Estimates from a network trained on simulations for known or invented materials

Bi$_2$CdO$_4$ (space group P2/c)
functional: ML-HSE
predicted band gap: 3.35 eV

Re$_3$Te$_2$Au$_2$I$_2$ (space group P3m1)
functional: ML-HSE
predicted band gap: 1.10 eV

Li$_4$ThMgTe$_5$ (space group C222)
functional: ML-HSE
predicted band gap: 2.26 eV

Ba$_2$V$_2$TeO$_{10}$ (space group Pbca)
functional: ML-HSE
predicted band gap: 4.42 eV

MgPNS$_2$ (space group P2$_1$/c)
functional: ML-HSE
predicted band gap: 4.19 eV

HfGeO4 (space group I41/a)
functional: ML-HSE
predicted band gap: 6.23 eV

Ga$_2$HfO$_5$ (space group Cmcm)
functional: an ML model of an optimally tuned hybrid with spin-orbit coupling
predicted band gap: 6.11 eV

Al(H$_2$PO$_4$)$_3$ (space group R3c)
functional: ML-HSE
predicted band gap: 7.72 eV

La$_3$Ta$_4$InS$_{16}$ (space group I4$_1$/amd)
functional: ML-HSE
predicted band gap: 1.82 eV

NaZnSiO3(OH) (space group P2_12_12_1)
functional: ML-HSE
predicted band gap: 5.32 eV

ScHf$_4$SbO$_{12}$ (space group P2$_1$)
functional: ML-HSE
predicted band gap: 5.31 eV

Ba$_{16}$PdTi$_{15}$O$_{48}$ (space group Fm-3m)
functional: ML-HSE
predicted band gap: 3.06 eV

Li$_4$V$_3$OF$_{11}$ (space group P1)
functional: ML-HSE
predicted band gap: 3.12 eV

Ga2TeSe4 (space group I4/m)
functional: ML-HSE
predicted band gap: 2.19 eV

Mg$_3$VFe$_3$SnO$_{10}$ (space group Cmce)
functional: ML-HSE
predicted band gap: 1.86 eV

Mg4NiO5 (space group P-3c1)
functional: ML-HSE
predicted band gap: 5.35 eV

Ba3Al2N4 (space group C2/c)
functional: ML-evGW0
predicted band gap: 2.91 eV

PbSiC$_2$ (space group Pna2$_1$)
functional: ML-HSE
predicted band gap: 2.04 eV

C$_{18}$H$_{12}$Br$_2$O$_2$ (space group P2$_1$)
functional: ML-HSE
predicted band gap: 3.25 eV

Mn$_4$GeS$_2$ (space group I4/mmm)
functional: ML-HSE
predicted band gap: 1.33 eV

ordered Rb$_{0.25}$K$_{0.75}$Cu$_3$Se$_2$ (space group Pm)
functional: ML-HSE
predicted band gap: 1.00 eV

ordered Cs$_{1.5}$K$_{0.5}$PdAs (space group Pm)
functional: ML-HSE
predicted band gap: 0.04 eV

MnPaF$_6$ (space group R-3)
functional: ML-HSE
predicted band gap: 3.13 eV

La$_3$BiO$_3$ (space group P4$_2$/mnm)
functional: ML-GW (G0W0 from r²SCAN)
predicted band gap: 1.17 eV